* AuAlCo [Cmcm]: ML-r²SCAN solar absorptance of an opaque sample 41.9 %